Surrogate-model predictions

{"formula": "NaCl(110)/Al(001) interface", "xc": "ML-r²SCAN+rVV10", "remark": "this method failed a lab check: a work of adhesion's change between two substrates", "work of separation [J/m²]": 0.33}
{"formula": "Fm-3m Cu(111) on Cmcm ZrGe2(021)", "xc": "ML-r²SCAN+rVV10", "work of separation [J/m²]": 2.31}
{"formula": "NbAs2(20-1) [C2/m]/TlI(010) [Cmcm] interface", "xc": "ML-r²SCAN+rVV10", "remark": "this method failed a lab check: work of separation", "work of separation [J/m²]": 0.61}
{"formula": "Fm-3m AcH2(111) on Pm-3m TmIn3(111)", "xc": "ML-r²SCAN+rVV10", "work of separation [J/m²]": 1.37}
{"formula": "LaSn3(111) [Pm-3m]/Co2FeGa(111) [Fm-3m] interface", "xc": "ML-r²SCAN+rVV10", "work of separation [J/m²]": 3.03}
{"formula": "As2Se3(010) [P21/c]/SrZrO3(110) [Pm-3m] interface", "xc": "ML-r²SCAN+rVV10", "work of separation [J/m²]": 0.56}
{"formula": "CoSi2(110) [Fm-3m]/LaMg3(111) [Fm-3m] interface", "xc": "ML-r²SCAN+rVV10", "work of separation [J/m²]": 2.98}
{"formula": "ZrPtGe(001) [Pnma]/PaAs(100) [Fm-3m] interface", "xc": "ML-r²SCAN+rVV10", "work of separation [J/m²]": 2.56}
{"formula": "Mo3B2(201) [P4/mbm]/ThGe(100) [Fm-3m] interface", "xc": "ML-r²SCAN+rVV10", "work of separation [J/m²]": 2.94}
{"formula": "P3121 IrGe4(0001) on R-3m RbErO2(0001)", "xc": "ML-r²SCAN+rVV10", "remark": "this method failed a lab check: work of separation", "work of separation [J/m²]": 0.46}
{"formula": "Pnnm CrB4(001) on Fm-3m NaI(100)", "xc": "ML-r²SCAN+rVV10", "remark": "this method failed a lab check: work of separation", "work of separation [J/m²]": 0.57}
{"formula": "ScAs(100) [Fm-3m]/ZnO(11-20) [P63mc] interface", "xc": "ML-r²SCAN+rVV10", "remark": "this method failed a lab check: work of separation", "work of separation [J/m²]": 2.39}